- Si–Ca–O–N glass (30.9 at.% Si, 12 at.% Ca, 24 at.% O and 33.1 at.% N): ML-r²SCAN with HSE06's shift (remark: a learned potential made the glass; this method failed a lab check) estimated optical band gap Eg from the Tauc plot 4.92 eV
- Si33Na0.67O66.33 glass: ML-r²SCAN with HSE06's shift (remark: a learned potential made the glass; this method failed a lab check) estimated optical band gap Eg from the Tauc plot 7.96 eV
- amorphous Hf58Si22Y20 oxide: ML-r²SCAN with HSE06's shift (remark: a learned potential made the glass; this method failed a lab check) estimated optical band gap Eg from the Tauc plot 5.72 eV
- InAsSe glass (atomic ratio In:As:Se = 40:16:44): ML-r²SCAN with HSE06's shift (remark: a learned potential made the glass; this method failed a lab check) estimated optical band gap Eg from the Tauc plot 0.86 eV